| Compound | Functional | Remark | Work per unit area to separate the interface without relaxation [J/m^2] |
|---|---|---|---|
| film of Pt3Cr on a-HfSiO4 | ML-r2SCAN meta-GGA | a learned potential made the glass | 1.1 |
| film of Zr3Pd on a-ZrO2 | ML-r2SCAN meta-GGA | a learned potential made the glass | 4.0 |
| film of Co3Si on a-HfO2 | ML-r2SCAN meta-GGA | a learned potential made the glass | 1.8 |
| film of CdAg on a-ZrO2 | ML-r2SCAN meta-GGA | a learned potential made the glass | 0.5 |